Approximate values: calculated results with some random noise added.

Within the approximate HSE06 approximation, the E(solute at interface) − E(solute in bulk AlAs) for Cd in place of Al or Ga at the interface of AlAs on GaAs(001) (1.56×10¹⁴ per cm²) takes the value about -0.13 eV.
Approximate HSE06 predicts the E(solute at interface) − E(solute in bulk GaAs) for Cu as an interstitial at the interface of In0.5Ga0.5P on GaAs(001) (1.56×10¹⁴ per cm²) to be -0.09 eV.
For reference, the approximate r²SCAN E(solute at interface) − E(solute in bulk GaN) for Al- or Ga-site Sn at the Al0.25Ga0.75N-on-GaN(0001) interface (0.95×10¹⁴ atoms/cm²) is 0.05 eV.
Applied to Be replacing Al, Ga or In at the interface of In0.5Al0.5P grown on (001) In0.5Ga0.5P (1.55×10¹⁴ atoms/cm²), approximate r²SCAN gives the E(solute at interface) − E(solute in bulk In0.5Ga0.5P) as about 0.0 eV.
The approximate r²SCAN result for the E(solute at interface) − E(solute in bulk In0.5Al0.5P) of Sc replacing Al, Ga or In at the interface of In0.5Al0.5P grown on (001) In0.5Ga0.5P (0.78×10¹⁴ atoms/cm²) is 0.0 eV.
Next is Te in place of As at the interface of AlAs on GaAs(001) (1.56×10¹⁴ per cm²), where approximate r²SCAN puts the E(solute at interface) − E(solute in bulk AlAs) at -0.03 eV.
Within approximate r²SCAN, the dopant segregation energy (interface minus Si bulk) for carbon occupying Ge or Si lattice sites at the interface of Si0.5Ge0.5 on (110)-oriented silicon (1.19×10¹⁴ atoms/cm²) (remark: the alloy is an ordered stand-in) comes to about -0.08 eV.
